Within ML-r2SCAN, Zn at infinite dilution in Au is found to have a solution energy relative to the elemental solute of -0.53 eV.
Within ML-r2SCAN, Ca at infinite dilution in Pt is found to have a solution energy relative to the elemental solute of -2.30 eV.
Within ML-r2SCAN, Mo at infinite dilution in Hf (P63/mmc) is found to have a solution energy relative to the elemental solute of 1.16 eV.
Pd at infinite dilution in Mn (Im-3m) was studied in ML-r2SCAN, where its solution energy relative to the elemental solute equals -0.63 eV.